Within ML-r2SCAN, a neutral Co vacancy in Co3Si5 [C2/m] (Co-rich) is found to have a defect formation enthalpy ΔH_f of 1.9 eV.
A neutral V_O center in lithium aluminum tungsten oxide LiAlW2O8 [P2/c, No. 13] (O-rich conditions) was studied in ML-r2SCAN, where its defect formation enthalpy ΔH_f equals 5.2 eV.
Within ML-HSE06+D3, a neutral V_Se center in tungsten selenide WSe2 [P63/mmc, No. 194] (Se-rich conditions) is found to have a defect formation enthalpy ΔH_f of 3.2 eV.
A neutral V_O center in molybdenum tantalum oxide Mo3TaO6 [R3, No. 146] (O-rich conditions) was studied in ML-r2SCAN, where its defect formation enthalpy ΔH_f equals 5.3 eV.
Within ML-r2SCAN, a neutral V_Al center in copper aluminum oxide CuAl2O4 [Fd-3m, No. 227] (Al-rich conditions) is found to have a defect formation enthalpy ΔH_f of 10.4 eV.
A neutral V_Zn center in intermetallic Ca3Au2Zn9 [Immm, No. 71] (Zn-rich conditions) was studied in ML-r2SCAN, where its defect formation enthalpy ΔH_f equals 0.8 eV.
Within ML-r2SCAN, a neutral V_Ni center in intermetallic NiSn [Pnma, No. 62] (Ni-rich conditions) is found to have a defect formation enthalpy ΔH_f of 0.8 eV.
A neutral V_N center in B2Ir2N3Th3 [I4/mmm, No. 139] (N-rich conditions) was studied in ML-PBEsol, where its defect formation enthalpy ΔH_f equals 3.1 eV.
A neutral V_Te center in silver copper bismuth telluride Ag2CuBiTe4 [I-42m, No. 121] (Te-rich conditions) was studied in ML-r2SCAN+rVV10, where its defect formation enthalpy ΔH_f equals 0.9 eV.
A neutral V_La center in lanthanum tungsten oxide La6WO12 [R-3, No. 148] (La-rich conditions) was studied in ML-r2SCAN, where its defect formation enthalpy ΔH_f equals 12.5 eV.
A neutral Zn vacancy in Ca2Mn2ZnGa4Si3Pt7 [C2] (Zn-rich) was studied in ML-r2SCAN, where its defect formation enthalpy ΔH_f equals 1.3 eV.
A neutral V_Cd center in mercury cadmium selenide HgCd3Se4 [P-43m, No. 215] (Cd-rich conditions) was studied in ML-r2SCAN+rVV10, where its defect formation enthalpy ΔH_f equals 3.3 eV.
A neutral Va_V center in vanadium nitride V4N3 [Cmcm, No. 63] (V-rich conditions) was studied in ML-r2SCAN, where its defect formation enthalpy ΔH_f equals 1.7 eV.
A neutral V_Cu center in copper cadmium aluminum arsenide CuCd2AlAs4 [Pca21, No. 29] (Cu-rich conditions) was studied in ML-r2SCAN+rVV10, where its defect formation enthalpy ΔH_f equals 0.7 eV.
Within ML-r2SCAN, a neutral Te vacancy in Nb9Te8 [P1] (Te-rich) is found to have a defect formation enthalpy ΔH_f of 3.0 eV.
A neutral V_Te center in GeTb4Te3 [Pm-3m, No. 221] (Te-rich conditions) was studied in ML-r2SCAN+rVV10, where its defect formation enthalpy ΔH_f equals 4.3 eV.